Crystal; Space group; Functional; Bulk modulus [GPa]
tetragonal Sr10MnTlAg6Pd6; I4mm, No. 107; ML-DFT-r2SCAN; 40.7
hexagonal ZrSi6Te12; P-62c, No. 190; ML-r2SCAN+rVV10; 17.7
monoclinic MgPdCuAl; Cm, No. 8; ML-DFT-r2SCAN; 115
cubic Sc3Zn; Pm-3m, No. 221; ML-r2SCAN+rVV10; 66
trigonal La8Ti3Sb4O23; P321, No. 150; ML-r2SCAN+U; 87
Ir2PdGe; Imma; ML-DFT-r2SCAN; 251
Be9ZnZr2; C2/m; ML-DFT-r2SCAN; 125
trigonal Al5Ga6Cu5Ni6Pt12; P-3m1, No. 164; ML-DFT-r2SCAN; 194
rhombohedral EuNi2GeO3(VO4); R-3, No. 148; ML-r2SCAN+U+rVV10; 155
orthorhombic Sc2Ni2Pb; Cmmm, No. 65; ML-DFT-r2SCAN; 95
La2Y2O; P4/mmm; ML-DFT-r2SCAN; 56
monoclinic BaLa5N6; C2/m, No. 12; ML-r2SCAN+rVV10; 116